| Crystal | Space group | System | Method | Remark | Result |
|---|---|---|---|---|---|
| interface of AlGaAs (43.75% Al) with AlGaAs (50% Al) (substrate: GaAs(110)) | - | - | ML-HSE06 with spin–orbit coupling | this method failed a lab check | hole barrier from the first layer into the second 0.04 eV |
| Ti₆SbCN₃ | P2₁ | - | ML-hybrid DFT (HSE06) | - | predicted band gap 0.00 eV |
| RaSc₂O₄ | Cmc2₁ | at T = 300 K | ML-DFT (r2SCAN) | - | isotopically pure lattice thermal conductivity 3.6 W/(m K) |
| CaAl₂–AlSb(001) interface | - | - | ML-r²SCAN with HSE06 band edges | this method failed a lab check | electron barrier 0.65 eV |
| NiSi–β-Ga₂O₃(100) interface | - | - | ML-DFT (r2SCAN) | - | interface energy 0.35 J/m² |
| Cs₂K₃Li₃BaMgNi₂As₄O₄ | P-1 | - | ML-r²SCANh | - | predicted band gap 1.38 eV |
| Cd₂SnAs₂(0001) surface | P-3m1 | - | ML-r²SCAN+rVV10 | - | surface energy 0.53 J/m2 |
| Ta₅WO₁₅ | R3m | - | ML-r²SCAN+U and HSE06 | - | static dielectric constant 28.3 |
| PtIn2 on CdTe(001) | - | - | ML-r²SCAN with HSE06 band edges | this method failed a lab check | electron barrier 0.33 eV |
| Pd(111)/LaOCl(001) | - | - | ML-r²SCAN+rVV10 with HSE06 band edges | - | electron barrier 2.24 eV |
| amorphous SiO₂–HfO₂ dielectric stack incorporating a layer of Ca–Bi–O with cation fractions of 50% Ca and 50% Bi | - | - | ML-DFT (r2SCAN) | a learned potential made the glass; this method failed a lab check; the HfO2 is largely crystalline | threshold shift -0.858 V |
| Ti₆NiAl₂ | P-62m | - | ML-DFT (r2SCAN) | - | plasma frequency 2.61 eV |
| HfH2 on SiGe(110) | - | - | ML-DFT (r2SCAN) | - | interface energy 1.03 J/m² |
| Zn0.25Cd0.375Mg0.375S/Al0.4375Ga0.5625As on GaAs(001) | - | - | ML-HSE06 with spin–orbit coupling | this method failed a lab check | electron barrier from the first layer into the second 0.52 eV |
| HfRh–β-Ga₂O₃(-201) interface | - | - | ML-r²SCAN with HSE06 band edges | this method failed a lab check | electron barrier -0.19 eV |
| Cs₂Be₇Ag₁₄Sn₇Te₃₁ | P-1 | Sn_Ag | ML-DD-RSH-CAM | further charges may be stable | transition level above valence band (+1/0) 1.02 eV |
| La₂Zr₂O₇(110) with a MgAl₂C₂(0001) overlayer | - | - | ML-r²SCAN+rVV10 | this method failed a lab check | work of separation 0.96 J/m² |
| RaCu2S2 | I4/mmm | - | ML-r²SCAN and r²SCAN+rVV10 | - | static dielectric constant 18.9 |
| MgTlSnW₂S₂Cl₁₃ | P2₁/c | - | ML-r²SCAN+U+rVV10 | - | hole mass 7.6 m_e |
| C2/c Bi2Ti4O11(100) on I4mm BaSrTi2O6(110) [perovskite (100)] | - | - | ML-r²SCAN+rVV10 | this method failed a lab check | work of separation 1.16 J/m² |
| a-Te₄₀Ge₃₁Sb₂₃Sn₆ | - | - | ML-r²SCAN+rVV10 | a learned potential made the glass | formation energy 0.06 eV/atom |
| monolayer PtSe2 on Hf(0001) | - | - | ML-r²SCAN+rVV10 with HSE06 band edges | this method failed a lab check | electron barrier 1.34 eV |
| a-Nb₂O₅-Al₂O₃-La₂O₃ (molar ratio 69:17:14) | - | - | ML-r²SCAN+rVV10 | a learned potential made the glass | formation energy -3.04 eV/atom |
| LaCuZnP₂ | P3m1 | - | ML-hybrid DFT (HSE06) | - | electronic permittivity 14.4 |